{"compound": "GaAs/In0.1875Al0.25Ga0.5625As0.9375Sb0.0625 heterojunction on In0.5Ga0.5P(001)", "method": "ML-HSE06 + SOC", "remark": "this method failed a lab check", "hole barrier from the first layer into the second [eV]": -0.05}
{"compound": "Ta3NbGaMo3", "space_group": "Pm-3", "method": "ML-r²SCAN", "shear modulus [GPa]": 98}
{"compound": "In5Al3O12", "space_group": "P63/mmc", "system": "(0001) surface", "method": "ML-r²SCAN", "surface energy [J/m2]": 1.24}
{"compound": "In0.0625Al0.6875Ga0.25As/In0.1875Ga0.8125As0.75P0.25 on GaAs(001)", "method": "ML-HSE06 + SOC", "remark": "this method failed a lab check", "electron barrier from the first layer into the second [eV]": -0.30}
{"compound": "melt-quenched amorphous 35In2O3-33.6SiO2-10.9Al2O3-20.4SnO2 (mol%)", "method": "ML-r2SCAN+rVV10", "remark": "a learned potential made the glass", "Young's modulus [GPa]": 103}
{"compound": "Ac (110)/ZnSnP2 (110)", "method": "ML-r2SCAN+rVV10 with HSE06 band edges", "remark": "this method failed a lab check", "electron barrier [eV]": 0.74}
{"compound": "Pb (111)–LaAlO3 (10−10) interface", "method": "ML-r2SCAN+rVV10 with HSE06 band edges", "electron barrier [eV]": 1.59}
{"compound": "amorphous Ti52Hf30Y18 oxide", "method": "ML-r²SCAN", "remark": "a learned potential made the glass", "static dielectric constant": 24.0}
{"compound": "Sr2CrNpO6", "space_group": "P-1", "method": "ML-r2SCAN+U", "estimated band gap [eV]": 1.28}
{"compound": "BTeAsS6", "space_group": "Pm, #6", "method": "ML-r2SCAN+rVV10", "bulk modulus [GPa]": 18.8}
{"compound": "amorphous Ga50Zn32As18 oxide", "method": "ML-r2SCAN+rVV10", "remark": "a learned potential made the glass", "Young's modulus [GPa]": 92}
{"compound": "ScFeAl5", "space_group": "P4/mmm", "system": "Fe and Al on each other's sites, charge: 0", "method": "ML-r²SCAN", "energy to exchange two nearby atoms [eV]": 1.38}